Estimates, from a fitted model

# ML-estimated bandgap [electron-volts]; ML-estimated average atomic volume [Å³/atom]; ML-estimated total thermal conductivity [W m⁻¹ K⁻¹]; ML-estimated bulk modulus [GPa]; ML-estimated high-frequency relative permittivity
Pt0.75Pd0.25S2 = 0.76 18.35 44 50 15
HgCr1.9Mo0.1Se4 (Fd-3m) = 0.69 22.1 1.7 78 10
O14Rb2Sb3Sn3Ta = 3.42 16.31 1.2 59 3.8
In2Te4O11 = 3.74 14.64 1.8 48 4.4
Rb2ZnGeSe4 = 2.40 29.6 0.8 21 4.6
Ge3V2O8 = 1.81 11.51 5.3 110 4.3
SrLu0.2In0.8AgSe3 = 1.79 25.6 0.56 46 6.9
Te8LiCr4Al = 0.38 25.8 1.4 48 11
SrHgSe2 = 1.62 28.4 0.64 40 7.2
ErZnCuS3 = 2.38 19.55 1.4 67 6.5
Sr1.6Pb0.4Bi2O2S3 (#12) = 1.33 22.7 0.8 49 9
BrCSeN (#160) = 2.72 22.8 1.7 11 4.3
DyCoTe3 = 0.11 25.5 1.2 51 16
TePb1.9In0.1Se = 0.31 30.8 1.0 45 26
Li2BaSiTe4 = 1.84 30.8 1.2 27 6.1
RbBr(AgS2)2 = 2.29 26.1 0.37 21 4.7